Estimates, from a fitted model

For each compound: ML-estimated band gap [eV]; ML-estimated thermal conductivity k [W/(m K)]; ML-estimated enthalpy of formation from the elements [eV/atom]; ML-estimated volume per atom V₀ [Å³]
In2FeS3.33Se0.67 1.3, 2.08, -0.69, 22.9
RbCeS₄ 2.1, 1.38, -1.54, 26.5
TaSrInO₅ 3.9, 2.18, -2.85, 13.61
In₂.₁Te₄Cd₀.₇₁₂₅Zn₀.₀₃₇₅Ag₀.₂ 0.9, 0.93, -0.42, 34.3
Li₅BiSe₃I₁.₉O₀.₁ 1.7, 0.59, -1.09, 24.3
RbAlB14 1.6, 18.5, -0.16, 8.96
Zn₀.₀₃Cd₀.₉₇S 2.5, 9.0, -0.79, 24.9
SiHg₂S₄ 2.5, 0.72, -0.50, 22.8
Sr₃Se₃BrO₈ 4.3, 1.39, -2.08, 16.81
Cd₀.₄₈Ca₀.₅₂O [Fm3̄m, cubic] 3.3, 6.1, -2.35, 13.28
Mo₀.₀₈W₀.₉₂S₂ 2.1, 91, -0.90, 17.74
Sr₂NiGe₂O₇ 4.0, 2.51, -2.40, 14.71
K₀.₀₅Ni₀.₉₅O 3.7, 18.1, -1.28, 9.44
Li₃WBrO₄ 4.9, 1.81, -2.25, 14.44
LiIrSe2 0.9, 3.34, -0.72, 18.10
CsK₀.₁₅Rb₀.₈₅Cl₂ 7.8, 0.76, -2.26, 36.7